Values estimated by a neural network:

When GaThCs2F9 (space group I-42d, No. 122) is calculated with ML-r2SCAN, the infrared intensity IIR of the strongest IR-active phonon is 701 km/mol.

We ran ML-r2SCAN+rVV10 and r2SCAN on Ba6N2Te3 (space group I4/mmm, No. 139) and found that its infrared intensity IIR of the strongest IR-active phonon is 3709 km/mol.

When HfNiF6 (space group R-3, No. 148) is calculated with ML-r2SCAN+U and HSE06, the infrared intensity IIR of the strongest IR-active phonon is 1167 km/mol.

We ran ML-r2SCAN on TbGeO3 (space group P-31m) and found that its infrared intensity IIR of the strongest IR-active phonon is 1345 km/mol.

When Ga2CaS4 (space group Fddd, No. 70) is calculated with ML-r2SCAN, the infrared intensity IIR of the strongest IR-active phonon is 471 km/mol.

We ran ML-r2SCAN and HSE06 on MnLa4OS6 (space group P63mc, No. 186) and found that its infrared intensity IIR of the strongest IR-active phonon is 1899 km/mol.

When Fe2La2BaO7 (space group P42/mnm, No. 136) is calculated with ML-r2SCAN+U and HSE06, the infrared intensity IIR of the strongest IR-active phonon is 2763 km/mol.

We ran ML-r2SCAN on Sn8Zn16TiSi7P32 (space group P-4, No. 81) and found that its infrared intensity IIR of the strongest IR-active phonon is 1829 km/mol.